Machine-learning estimates, not calculations

Pm-3n Nb3Pt(111)/P63/mmc Sr(0001) junction by estimated r²SCAN+rVV10 → work of separation 2.35 J/m²
I4/mcm Ta2Ni(110)/P6/mmm SrAg5(0001) junction by estimated r²SCAN+rVV10 → work of separation 2.94 J/m²
Pm-3m NdCd(100) on Pm-3m YZn(110) by estimated r²SCAN+rVV10 → work of separation 1.96 J/m²
F-43m YNiSb(110)/P21/m ZrS3(001) junction by estimated r²SCAN+rVV10 → work of separation 1.21 J/m²
Pnma Na2S5(110)/Pnma LaLuO3(001) junction by estimated r²SCAN+rVV10 → work of separation 0.79 J/m²
P6222 NbGe2(10-10) on Fm-3m SrTe(100) by estimated r²SCAN+rVV10 (remark: this method failed a lab check: work of separation) → work of separation 0.86 J/m²
Pmmn Ag3Sn(100) on F-43m ZnSe(110) by estimated r²SCAN+rVV10 (remark: this method failed a lab check: work of separation) → work of separation 0.58 J/m²
P6/mmm HfB2(11-20) on P-3m1 SrMg2As2(10-11) by estimated r²SCAN+rVV10 (remark: this method failed a lab check: work of separation) → work of separation 1.51 J/m²
P63/mmc Ta2AlC(0001)/I41md TaP(103) junction by estimated r²SCAN+rVV10 → work of separation 4.34 J/m²
P-62m Pt2Ge(10-10)/R-3m NaHoS2(0001) junction by estimated r²SCAN+rVV10 (remark: this method failed a lab check: work of separation) → work of separation 0.61 J/m²
Ni(111) in contact with LaInO3(001) by estimated r²SCAN+rVV10 (remark: this method failed a lab check: a work of adhesion's change between two substrates) → work of separation 1.89 J/m²
C2/m Sr2Ru3O10(100)/Pnma Cr3C2(101) junction by estimated r²SCAN+rVV10 → work of separation 3.03 J/m²
Pm-3m ScF3(110) on Ibam SiSe2(010) by estimated r²SCAN+rVV10 → work of separation 0.23 J/m²
Pb(111) in contact with corundum-type In2O3(11−20) by estimated r²SCAN+rVV10 (remark: this method failed a lab check: a work of adhesion's change between two substrates) → work of separation 0.78 J/m²
RuAl(110) on SnO2(101) (rutile structure) by estimated r²SCAN+rVV10 (remark: this method failed a lab check: a work of adhesion's change between two substrates) → work of separation 2.68 J/m²
Pm-3m MgPd(111)/Cmcm BaZnOS(010) junction by estimated r²SCAN+rVV10 (remark: this method failed a lab check: work of separation) → work of separation 1.02 J/m²
R-3m Y2C(10-14)/Fm-3m TaC(100) junction by estimated r²SCAN+rVV10 → work of separation 2.37 J/m²
Fm-3m ZrB12(111) on Pm-3m ThTe(111) by estimated r²SCAN+rVV10 → work of separation 4.08 J/m²
P63/mmc Hf(0001)/Fd-3m NdMg2(111) junction by estimated r²SCAN+rVV10 → work of separation 2.68 J/m²
Pm-3m BaSnO3(110)/Pm-3m Sr3BiN(110) junction by estimated r²SCAN+rVV10 → work of separation 1.32 J/m²
I4/mmm La2BiO2(101)/P-3m1 Ag2F(01-11) junction by estimated r²SCAN+rVV10 → work of separation 1.96 J/m²
Pm-3m LaCd(100)/Pm-3n V3Sn(100) junction by estimated r²SCAN+rVV10 → work of separation 2.59 J/m²
P-31m Ta2N(10-10)/Pm-3m Sc3InN(111) junction by estimated r²SCAN+rVV10 → work of separation 3.6 J/m²
P42/mnm MoO2(101)/Fm-3m CaF2(111) junction by estimated r²SCAN+rVV10 (remark: this method failed a lab check: work of separation) → work of separation 1.09 J/m²
R-3m Y2C(10-14) on R-3m PdCoO2(0001) by estimated r²SCAN+rVV10 → work of separation 4.78 J/m²
Fm-3m Al(111)/Fm-3m Ir(100) junction by estimated r²SCAN+rVV10 → work of separation 5.76 J/m²
R-3m AgScO2(0001)/P42/mnm GeO2(110) junction by estimated r²SCAN+rVV10 → work of separation 0.83 J/m²
Fm-3m Co2MnSi(111)/P-3m1 Nd2O3(0001) junction by estimated r²SCAN+rVV10 (remark: this method failed a lab check: work of separation) → work of separation 2.3 J/m²
Pm-3m Ni3Si(111)/Fm-3m Li2Se(111) junction by estimated r²SCAN+rVV10 (remark: this method failed a lab check: work of separation) → work of separation 0.76 J/m²
P63/mmc Zn(10-10) on Cmcm YSi(010) by estimated r²SCAN+rVV10 → work of separation 1.94 J/m²
P63mc BeO(11-20)/Pnma BiF3(100) junction by estimated r²SCAN+rVV10 → work of separation 1.1 J/m²
P63/mmc Zr(0001)/Pnma SrNbO3(010) junction by estimated r²SCAN+rVV10 → work of separation 2.92 J/m²